Surrogate-model predictions

I4/mmm WSi2(001) on Cmc21 Si2N2O(110); ML-estimated r2SCAN+rVV10 (remark: this method failed a lab check: work of separation); interfacial work of separation 2.15 J m-2
hexagonal MoS2(0001) covered by Ni2Si(001); ML-estimated r2SCAN+rVV10 (remark: this method failed a lab check: work of separation); interfacial work of separation 0.99 J m-2
Cu3Au(100) covered by PdAs2(100); ML-estimated r2SCAN+rVV10; interfacial work of separation 2.52 J m-2
R-3c Ti2O3(0001) on Pm-3m YPt3(111); ML-estimated r2SCAN+rVV10; interfacial work of separation 2.74 J m-2
SrMg2N2(0001) covered by La2O2S(0001); ML-estimated r2SCAN+rVV10; interfacial work of separation 0.86 J m-2
Pnma NiSi(001) on P63/mmc PtSn(10-10); ML-estimated r2SCAN+rVV10; interfacial work of separation 2.15 J m-2
RbTbS2(0001) covered by Ca4As2O(101); ML-estimated r2SCAN+rVV10; interfacial work of separation 0.45 J m-2
Fddd RuAl2(001) on Pnma BaCl2(001); ML-estimated r2SCAN+rVV10; interfacial work of separation 0.57 J m-2
PbO(100) covered by Pd2Ge(11-21); ML-estimated r2SCAN+rVV10 (remark: this method failed a lab check: work of separation); interfacial work of separation 0.67 J m-2
t-HfO2(101) covered by AgScO2(0001); ML-estimated r2SCAN+rVV10; interfacial work of separation 1.02 J m-2
RbLaO2(10-14) covered by Rh2P(100); ML-estimated r2SCAN+rVV10 (remark: this method failed a lab check: work of separation); interfacial work of separation 1.35 J m-2
V5Si3(100) covered by Bi(01-12); ML-estimated r2SCAN+rVV10; interfacial work of separation 2.87 J m-2
Pm-3m AuZn(100) on F-43m GaN(100); ML-estimated r2SCAN+rVV10 (remark: this method failed a lab check: work of separation); interfacial work of separation 3.28 J m-2
OsP2(001) covered by Os(10-11); ML-estimated r2SCAN+rVV10 (remark: this method failed a lab check: work of separation); interfacial work of separation 4.46 J m-2
A15 W(100) covered by YSe(100); ML-estimated r2SCAN+rVV10; interfacial work of separation 2.19 J m-2
BeTe(110) covered by cubic CsPbBr3(110); ML-estimated r2SCAN+rVV10; interfacial work of separation 0.41 J m-2
SrMnO3(110) covered by TiN(100); ML-estimated r2SCAN+rVV10 (remark: this method failed a lab check: work of separation); interfacial work of separation 2.14 J m-2
Co(0001)/HfSi(210) (FeB type); ML-estimated r2SCAN+rVV10 (remark: this method has passed no lab check, and failed one on pairs that react); interfacial work of separation 3.79 J m-2
Pm-3m ScAl3(100) on I-42d MgGeAs2(001); ML-estimated r2SCAN+rVV10 (remark: this method failed a lab check: work of separation); interfacial work of separation 1.9 J m-2
SiC(100) (F-43m) covered by ZrN(100); ML-estimated r2SCAN+rVV10 (remark: this method failed a lab check: work of separation); interfacial work of separation 3.55 J m-2
Ta3AlC2(0001) covered by TaTe2(20-1); ML-estimated r2SCAN+rVV10; interfacial work of separation 1.74 J m-2
Co(0001) on Na2O(111) (antifluorite structure); ML-estimated r2SCAN+rVV10 (remark: this method failed a lab check: a work of adhesion's change between two substrates); interfacial work of separation 0.63 J m-2
P4/mbm Nb3Si2(111) on I4/mmm Hf3Te2(001); ML-estimated r2SCAN+rVV10; interfacial work of separation 1.07 J m-2
GeAsSe(001) covered by Nb3Au(100); ML-estimated r2SCAN+rVV10 (remark: this method failed a lab check: work of separation); interfacial work of separation 2.61 J m-2
zinc-blende BN(100) covered by La2BiO2(101); ML-estimated r2SCAN+rVV10 (remark: this method failed a lab check: work of separation); interfacial work of separation 1.7 J m-2
In(110) covered by ScGe(111); ML-estimated r2SCAN+rVV10; interfacial work of separation 1.27 J m-2
MnPt(101) covered by In(001); ML-estimated r2SCAN+rVV10; interfacial work of separation 2.09 J m-2
AlN(11-20) covered by t-ZrO2(100); ML-estimated r2SCAN+rVV10; interfacial work of separation 2.12 J m-2
BaS(100) covered by YOF(0001); ML-estimated r2SCAN+rVV10; interfacial work of separation 0.33 J m-2
PbBi2S4(001) covered by cubic CdS(110); ML-estimated r2SCAN+rVV10; interfacial work of separation 0.54 J m-2
P42/mnm IrO2(110) on Pnnm CuSe2(101); ML-estimated r2SCAN+rVV10; interfacial work of separation 1.26 J m-2
Pt2Si(101) covered by MnGa(001); ML-estimated r2SCAN+rVV10; interfacial work of separation 3.41 J m-2